Surrogate-model predictions

| Formula | Theory | Work of separation [J/m²] |
|---|---|---|
| face-centered cubic Au(111) on top of cubic Nb₃Pt(100) | estimated r2SCAN+rVV10 | 3.7 |